These calculated values have been blurred a little, so none is exact

Calculations on interstitial Ga next to Be at the Ga position (Gaᵢ–Be(Ga)) in monoclinic Ga₂O₃ with approximate HSE06 (remark: Be_Ga–Ga_i(+2) has rearranged away from the named sites) yield an association energy (E_F at midgap, energy released on pairing) of 3.15 eV.